Learned estimates of DFT results for known or invented materials.

Calculations on Sc12Co4Cu2Pt7 in P21/m with ML-r²SCAN yield an unscreened plasma energy of the conduction electrons of 2.97 eV.
With ML-r²SCAN, we obtain for CrNiGa2 in C2/m, No. 12 an unscreened plasma energy of the conduction electrons of 2.83 eV.
Calculations on Ti5Nb5Al4Ga2Rh4 in P-43m, No. 215 with ML-r²SCAN yield an unscreened plasma energy of the conduction electrons of 2.00 eV.
With ML-r²SCAN, we obtain for BaPtIn6 in P4/mmm an unscreened plasma energy of the conduction electrons of 4.88 eV.
Calculations on VHfB in Pnma, No. 62 with ML-r²SCAN yield an unscreened plasma energy of the conduction electrons of 2.62 eV.
Calculations on Ba5Mn2Al5Fe3C5 in P4/nmm, No. 129 with ML-r²SCAN yield an unscreened plasma energy of the conduction electrons of 2.11 eV.
With ML-r²SCAN, we obtain for YGa4 in I4/mmm an unscreened plasma energy of the conduction electrons of 5.53 eV.
With ML-r²SCAN, we obtain for FeRh3Bi8 in Pmm2, No. 25 an unscreened plasma energy of the conduction electrons of 2.72 eV.
Calculations on Sc2HfPt4Cu2Sb2 in Immm with ML-r²SCAN yield an unscreened plasma energy of the conduction electrons of 2.91 eV.
With ML-r²SCAN+U, we obtain for BiZnO3 in R-3c, No. 167 an unscreened plasma energy of the conduction electrons of 2.45 eV.
With ML-r²SCAN, we obtain for FeCoNi3 in I4mm an unscreened plasma energy of the conduction electrons of 6.84 eV.
Calculations on Ba2AgBi in Fm-3m with ML-r²SCAN yield an unscreened plasma energy of the conduction electrons of 1.39 eV.
Calculations on Te3Mn in Immm, No. 71 with ML-r²SCAN yield an unscreened plasma energy of the conduction electrons of 4.48 eV.
Calculations on MgBaNi2As2 in P-3m1, No. 164 with ML-r²SCAN yield an unscreened plasma energy of the conduction electrons of 4.02 eV.
Calculations on Ca2Pd2Cu in Fdd2, No. 43 with ML-r²SCAN yield an unscreened plasma energy of the conduction electrons of 3.73 eV.
With ML-r²SCAN, we obtain for La2Zn3Si4 in Cmce, No. 64 an unscreened plasma energy of the conduction electrons of 3.47 eV.
Calculations on YRh6P4 in P-6 with ML-r²SCAN yield an unscreened plasma energy of the conduction electrons of 2.12 eV.
Calculations on Mg2Bi2F7 in C2/m with ML-r²SCAN yield an unscreened plasma energy of the conduction electrons of 2.89 eV.
With ML-r²SCAN, we obtain for Mg15Zr3In3SnIr3 in P1, No. 1 an unscreened plasma energy of the conduction electrons of 2.44 eV.
Calculations on CaNi2RhGa4 in R-3m, No. 166 with ML-r²SCAN yield an unscreened plasma energy of the conduction electrons of 4.53 eV.
With ML-r²SCAN, we obtain for BaCaZn2 in Pmc2_1, No. 26 an unscreened plasma energy of the conduction electrons of 2.77 eV.
With ML-r²SCAN+rVV10, we obtain for Ti3NbPt8 in R-3m an unscreened plasma energy of the conduction electrons of 3.05 eV.
Calculations on Pd12Pt3Cu in P4/mmm with ML-r²SCAN yield an unscreened plasma energy of the conduction electrons of 5.42 eV.
With ML-r²SCAN, we obtain for SrAg2Ga2 in P4/nmm an unscreened plasma energy of the conduction electrons of 5.51 eV.
With ML-r²SCAN, we obtain for Ti6CdBi2 in P-62m, No. 189 an unscreened plasma energy of the conduction electrons of 1.81 eV.
With ML-r²SCAN, we obtain for Ag8Pd3 in C2/m, No. 12 an unscreened plasma energy of the conduction electrons of 6.68 eV.
With ML-r²SCAN, we obtain for Ca2LaAu4Si3 in P-4m2 an unscreened plasma energy of the conduction electrons of 3.96 eV.
Calculations on K3Pb4H12 in Im-3, No. 204 with ML-r²SCAN+rVV10 yield an unscreened plasma energy of the conduction electrons of 2.80 eV.
Calculations on FeCoNiAl in F-43m, No. 216 with ML-r²SCAN yield an unscreened plasma energy of the conduction electrons of 6.73 eV.
Calculations on Ti6Al3GaPd2 in P1 with ML-r²SCAN yield an unscreened plasma energy of the conduction electrons of 1.97 eV.
With ML-r²SCAN, we obtain for Hf5CuSi4Ge3Pd2 in P4mm, No. 99 an unscreened plasma energy of the conduction electrons of 3.35 eV.
With ML-r²SCAN, we obtain for Cu2PdAu6 in C2/m, No. 12 an unscreened plasma energy of the conduction electrons of 7.14 eV.